Estimates, from a fitted model

Columns: ML-estimated direct band-gap energy [electron volts]; ML-estimated Debye temperature θ_D [K]; ML-estimated band gap [eV]; ML-estimated formation enthalpy [eV/atom]
Co4SbSe4 = 0.53, 280, 0.58, -0.34
Rb2HfS3 = 2.91, 180, 2.63, -1.7
FSbI4 (Fd-3m) = 1.60, 100, 1.64, -0.59
Ta0.3Hf0.5N0.7O1.5 = 3.49, 400, 2.96, -2.6
Ba3Ta2Te8 = 0.46, 150, 0.61, -1.1
PtBa2O4 = 2.29, 300, 1.66, -2.1
KBa4Sb3O12 = 4.03, 400, 3.66, -2.5
lead indium iodide Pb2InI7 = 2.14, 100, 2.23, -0.60